Output of a DFT surrogate for materials that may not exist (not first-principles results).

According to ML-r²SCAN, Ir2Si in contact with AlSb (110) has an interfacial energy γ of 0.4 J m-2. According to ML-r²SCAN, V3Pd in contact with α-Ga2O3 (0001) has an interfacial energy γ of -1.0 J m-2. According to ML-r²SCAN, BaSi in contact with AlSb (110) has an interfacial energy γ of -0.4 J m-2. At the ML-r²SCAN level, Tm in contact with Ga2AsSb (110) shows an interfacial energy γ of -3.1 J m-2.